Compound	Functional	Remark	Formation energy [eV/atom]
amorphous Si63Y37 oxynitride with 65% N	ML-r2SCAN+rVV10	a learned potential made the glass	-2.05
amorphous Ta56Ag44 oxide	ML-r2SCAN+rVV10	a learned potential made the glass	-2.39
(TiO2)0.895(Y2O3)0.105 glass	ML-r2SCAN+rVV10	a learned potential made the glass	-3.44
Si0.75Al0.16B0.09O0.75N0.75 glass	ML-r2SCAN+rVV10	a learned potential made the glass	-1.93
amorphous Y66Al34 oxide	ML-r2SCAN+rVV10	a learned potential made the glass	-3.65
Zn0.8B0.16Zr0.04O0.355N0.51 glass	ML-r2SCAN+rVV10	a learned potential made the glass	-0.98
(SiO2)0.578(GeO2)0.353(B2O3)0.07 glass	ML-r2SCAN+rVV10	a learned potential made the glass	-2.49
(SrO)0.408(P2O5)0.19(Ta2O5)0.17(SiO2)0.231 glass	ML-r2SCAN+rVV10	a learned potential made the glass	-3.00
amorphous As61La25Nb14 oxide	ML-r2SCAN+rVV10	a learned potential made the glass	-2.32
Ge22As7Te10Se61 glass	ML-r2SCAN+rVV10	a learned potential made the glass	-0.12
Ge12Sb36Te32Se20 glass	ML-r2SCAN+rVV10	a learned potential made the glass	-0.02
(HfO2)0.63(SiO2)0.37 glass	ML-r2SCAN+rVV10	a learned potential made the glass	-3.41